| compound | symmetry | theory | imaginary dielectric function ε2 (interband only) at 0.75 eV |
|---|---|---|---|
| La-Mg-Al compound La4MgAl | Pmm2 | ML-r²SCAN | 60 |
| Ti-Nb-Al-Rh compound Ti3NbAlRh | P4/mmm | ML-r²SCAN | 57 |
| lanthanum nickel palladium nitride (La7Ni2PdN7) | Immm | ML-r²SCAN | 8.1 |
| Cu2Ti2GeSiAs2 | Amm2 | ML-r²SCAN | 34.9 |
| zirconium nickel phosphide (ZrNiP) | P-6m2 | ML-r²SCAN | 6.4 |
| terbium rhodium arsenide (Tb4Rh7As6) | Im-3m | ML-r²SCAN | 35.6 |
| strontium nickel phosphide (Sr3Ni2P4) | C2/m | ML-r²SCAN+rVV10 | 12.1 |
| MoCrW2 | P4/mmm | ML-r²SCAN | 46.7 |
| Sr-Rh-Cd compound SrRhCd | Pnma | ML-r²SCAN | 32.3 |
| praseodymium silver germanide (PrAg2Ge2) | I4/mmm | ML-r²SCAN | 27.5 |
| strontium platinum aluminum arsenide (Sr2Pt4AlAs3) | P-4m2 | ML-r²SCAN | 30.9 |
| Ca-Rh-Ga compound Ca2RhGa2 | P-6m2 | ML-r²SCAN | 39.1 |
| Rh-Au-Cu compound RhAu6Cu5 | P-3m1 | ML-r²SCAN | 57 |
| cesium protactinium selenide (CsPaSe2) | R-3m | ML-r²SCAN+rVV10 | 9.9 |
| YPtSi | P-6m2 | ML-r²SCAN | 21.4 |
| V6La2TeO12 | Cmmm | ML-r²SCAN | 6.7 |